| Compound | Space group | Theory | Hole mass [m0] |
|---|---|---|---|
| C10H22Se4Al2 | P21/c, no. 14 | ML-r2SCAN+rVV10 | 4.8 |
| K5LiAg6HgCl14 | P212121, no. 19 | ML-r2SCAN+rVV10 | 1.42 |
| Cs2YInCl6 | P21/c, no. 14 | ML-r2SCAN+rVV10 | 1.17 |
| KTe2(PO4)3 | C2, no. 5 | ML-r2SCAN+U | 4.0 |
| C9H15BN8 | P-1, no. 2 | ML-r2SCAN+rVV10 | 10.5 |
| Sr6Ru3O14 | P3 | ML-HSE06 | 23.1 |
| Ca2ZnF6 | P-31m | ML-r2SCAN+rVV10 | 5.7 |
| CdInO(LaO4) | P212121, no. 19 | ML-r2SCAN | 7.1 |
| C12H8Se2Mg2O5 | P-1, no. 2 | ML-r2SCAN+rVV10 | 6.4 |
| Ba5Bi2OSe | P4/mmm, no. 123 | ML-r2SCAN+rVV10 | 0.291 |
| GaSnSbO6 | Pnc2 | ML-r2SCAN | 3.13 |
| Ta2NiRuSn2 | I-42d, no. 122 | ML-HSE06+SOC | 0.88 |
| SrGeBr4 | C2, no. 5 | ML-r2SCAN+rVV10 | 1.19 |
| Rb2Cd3(SO4)3(OH)2·2H2O | Cmc21, no. 36 | ML-r2SCAN | 9.6 |
| Dy3CoGaS7 | P63, no. 173 | ML-r2SCAN | 3.6 |
| SrCuAcSe3 | Cmcm, no. 63 | ML-r2SCAN+rVV10 | 1.37 |
| Nd3S2Cl5 | P21/c, no. 14 | ML-r2SCAN+rVV10 | 2.67 |
| Ca3Ga4O9 | P-1, no. 2 | ML-r2SCAN | 10.5 |
| MgTaVO6 | P-1, no. 2 | ML-r2SCAN | 3.8 |
| Ni5SiO7 | R3m, no. 160 | ML-r2SCAN+U+rVV10 | 3.4 |
| Th4P2PtS16 | Pbcn, no. 60 | ML-r2SCAN | 2.72 |
| Rb8Pu7Mg8MnCl48 | R3m | ML-r2SCAN+U+rVV10 | 45 |
| CsSrVS4 | Aem2, no. 39 | ML-r2SCAN | 1.65 |
| Li2ZrN2 | P-3m1, no. 164 | ML-r2SCAN+rVV10 | 0.63 |